Within ML-r²SCAN+rVV10, Ru (0001) deposited on TeO2 (101) (remark: this method failed a lab check) is found to have a separation work of 1.49 J/m2.
CuAu (101) deposited on Sr-ended SrMoO3 (001) was studied in ML-r²SCAN+rVV10 (remark: this method failed a lab check), where its separation work equals 1.31 J/m2.
Pd (111) deposited on MgB-ended MgB2 (10−14) was studied in ML-r²SCAN+rVV10 (remark: this method failed a lab check), where its separation work equals 3.59 J/m2.
Tl (0001) deposited on KTaO3 (110) was studied in ML-r²SCAN+rVV10 (remark: this method failed a lab check), where its separation work equals 0.42 J/m2.
Within ML-r²SCAN+rVV10, TiN (001) deposited on TiSi-ended Ti5Si3 (10−11) (remark: this method failed a lab check) is found to have a separation work of 2.00 J/m2.
Co (0001) deposited on NiGe (210) was studied in ML-r²SCAN+rVV10 (remark: this method failed a lab check), where its separation work equals 2.94 J/m2.
Cu (001) deposited on ScPO4 (100) was studied in ML-r²SCAN+rVV10 (remark: this method failed a lab check), where its separation work equals 0.70 J/m2.
TiN (001) deposited on MgB-ended MgB2 (10−14) was studied in ML-r²SCAN+rVV10 (remark: this method failed a lab check), where its separation work equals 1.53 J/m2.
Ir(111) on Al-ended Ti2AlN(0001) (211 MAX structure) was studied in ML-r²SCAN+rVV10 (remark: this method failed a lab check), where its separation work equals 5.01 J/m2.
Cu3Au (111) deposited on NbN (110) was studied in ML-r²SCAN+rVV10 (remark: this method failed a lab check), where its separation work equals 2.75 J/m2.
Within ML-r²SCAN+rVV10, Pb (111) deposited on V-ended V3Si (111) (remark: this method failed a lab check) is found to have a separation work of 2.15 J/m2.
Within ML-r²SCAN+rVV10, Tl (0001) deposited on Zr-ended CaZrO3 (010) (remark: this method failed a lab check) is found to have a separation work of 0.61 J/m2.
Co (0001) deposited on Pd2Si (10−11) was studied in ML-r²SCAN+rVV10 (remark: this method failed a lab check), where its separation work equals 3.10 J/m2.
Nb(110) on WSi-ended W5Si3(110) (W5Si3 structure) was studied in ML-r²SCAN+rVV10 (remark: this method failed a lab check), where its separation work equals 4.74 J/m2.
Within ML-r²SCAN+rVV10, Pt (001) deposited on rock salt-structured TaN (110) (remark: this method failed a lab check) is found to have a separation work of 4.87 J/m2.
Rh(111) on Zr-ended CaZrO3(010) (orthorhombic perovskite structure) was studied in ML-r²SCAN+rVV10 (remark: this method failed a lab check), where its separation work equals 1.70 J/m2.
Fe(110) on SrO(110) (rock salt structure) was studied in ML-r²SCAN+rVV10 (remark: this method failed a lab check), where its separation work equals 1.71 J/m2.
Cu (111) deposited on Ta2C (0001) was studied in ML-r²SCAN+rVV10 (remark: this method failed a lab check), where its separation work equals 4.43 J/m2.
Within ML-r²SCAN+rVV10, AgMg (110) deposited on B-ended Mo2B (001) (remark: this method failed a lab check) is found to have a separation work of 2.54 J/m2.
W (110) deposited on Ta2C (01−12) was studied in ML-r²SCAN+rVV10 (remark: this method failed a lab check), where its separation work equals 4.42 J/m2.
Within ML-r²SCAN+rVV10, Pd (001) deposited on B-ended AlB2 (0001) (remark: this method failed a lab check) is found to have a separation work of 4.31 J/m2.
Within ML-r²SCAN+rVV10, Tl (0001) deposited on TaB (111) (remark: this method failed a lab check) is found to have a separation work of 1.68 J/m2.
NiAl (110) deposited on V-ended SrVO3 (001) was studied in ML-r²SCAN+rVV10 (remark: this method failed a lab check), where its separation work equals 1.62 J/m2.
Pd (001) deposited on ZrSi (210) was studied in ML-r²SCAN+rVV10 (remark: this method failed a lab check), where its separation work equals 4.42 J/m2.
Within ML-r²SCAN+rVV10, Cu (111) deposited on C49-structured TiSi2 (001) (remark: this method failed a lab check) is found to have a separation work of 3.10 J/m2.
Within ML-r²SCAN+rVV10, Ce (111) deposited on ZnTiO3 (0001) (remark: this method failed a lab check) is found to have a separation work of 2.22 J/m2.
Within ML-r²SCAN+rVV10, Ni(111) on Mg-ended KMgF3(001) (cubic perovskite structure) (remark: this method failed a lab check) is found to have a separation work of 0.59 J/m2.
Within ML-r²SCAN+rVV10, Ni (001) deposited on C49-structured TiSi2 (010) (remark: this method failed a lab check) is found to have a separation work of 4.44 J/m2.
Within ML-r²SCAN+rVV10, CuZn(110) on CdF2(110) (fluorite structure) (remark: this method failed a lab check) is found to have a separation work of 1.06 J/m2.
K (110) deposited on Nb2O5 (111) was studied in ML-r²SCAN+rVV10 (remark: this method failed a lab check), where its separation work equals 1.09 J/m2.
Within ML-r²SCAN+rVV10, Pd (111) deposited on NaF (001) (remark: this method failed a lab check) is found to have a separation work of 0.49 J/m2.
Within ML-r²SCAN+rVV10, Mo (110) deposited on IrO2 (101) (remark: this method failed a lab check) is found to have a separation work of 4.57 J/m2.